Estimates from a network trained on simulations for real and hypothetical materials

AlGeF7 (P21)
functional: ML-r²SCAN
wavenumber of the most intense infrared band: 629 cm-1

Na4GeO3(NH2)2 (P21/c)
functional: ML-r²SCAN
cohesive energy (E_coh): 3.64 eV per atom